crystal; symmetry; method; formation enthalpy with spin-orbit coupling [eV/atom]
Ta3AlB2; I4/m; ML-r2SCAN meta-GGA; -0.60